Estimates from a network trained on simulations for real and hypothetical materials.

Calculations on Ti(HfO₃)₂ (#12) with ML-r2SCAN+rVV10 yield an atomisation energy per atom of 7.5 eV atom⁻¹.

Calculations on Zr₃Sc₁₀Ti₂B₅ (#63) with ML-r²SCAN yield an atomisation energy per atom of 5.2 eV atom⁻¹.

Calculations on PtRhO4 (P-3m1) with ML-r²SCAN yield an atomisation energy per atom of 4.4 eV atom⁻¹.

Calculations on AuSi22O44(PO4) (C2) with ML-r²SCAN yield an atomisation energy per atom of 6.3 eV atom⁻¹.

With ML-r²SCAN, we obtain for Zn₃W₂Zr₄ (#71) an atomisation energy per atom of 5.0 eV atom⁻¹.

Calculations on NaAsOSe (#4) with ML-r²SCAN yield an atomisation energy per atom of 3.4 eV atom⁻¹.

Calculations on Ca₄ReSb₄ (#2) with ML-r²SCAN yield an atomisation energy per atom of 3.6 eV atom⁻¹.

With ML-r2SCAN+rVV10, we obtain for Na₂Sc₂SnSe₆ (#12) an atomisation energy per atom of 4.2 eV atom⁻¹.

Calculations on LaY2MgCu7Ag6 (P4mm) with ML-r²SCAN yield an atomisation energy per atom of 3.6 eV atom⁻¹.

Calculations on Nb₃RhN (#63) with ML-r²SCAN yield an atomisation energy per atom of 6.7 eV atom⁻¹.

With ML-r²SCAN, we obtain for Ba₂SiPt₆ (#11) an atomisation energy per atom of 5.5 eV atom⁻¹.

With ML-r²SCAN, we obtain for LaNiGe₃ (#65) an atomisation energy per atom of 4.6 eV atom⁻¹.

Calculations on NaLuGe₆Ag₂B₂ (#38) with ML-r²SCAN yield an atomisation energy per atom of 4.0 eV atom⁻¹.

Calculations on CuMg₂NiF₈ (#2) with ML-r²SCAN yield an atomisation energy per atom of 4.5 eV atom⁻¹.

Calculations on RhPd₂AuIn₄ (#166) with ML-r²SCAN yield an atomisation energy per atom of 3.7 eV atom⁻¹.

With ML-r²SCAN, we obtain for YVSi3 (P63/mmc) an atomisation energy per atom of 5.1 eV atom⁻¹.

With ML-r²SCAN, we obtain for YZn₄Ga₁₆Ag₁₄ (#148) an atomisation energy per atom of 2.7 eV atom⁻¹.

With ML-r²SCAN, we obtain for KSc₂ThTe₂ (#123) an atomisation energy per atom of 4.2 eV atom⁻¹.

With ML-r²SCAN, we obtain for ZrTaC (#74) an atomisation energy per atom of 7.7 eV atom⁻¹.

Calculations on CaLaAlGeO₆ (#146) with ML-r²SCAN yield an atomisation energy per atom of 6.1 eV atom⁻¹.

Calculations on Ca₄Cu₁₅Si₂Ag₇Au₆ (#55) with ML-r²SCAN yield an atomisation energy per atom of 3.6 eV atom⁻¹.

With ML-r²SCAN, we obtain for Pt₃As (#59) an atomisation energy per atom of 5.0 eV atom⁻¹.

Calculations on K₄Pa₃US₁₂ (#229) with ML-r2SCAN+rVV10 yield an atomisation energy per atom of 5.1 eV atom⁻¹.

With ML-r²SCAN, we obtain for ZrIrRu₂ (#123) an atomisation energy per atom of 6.8 eV atom⁻¹.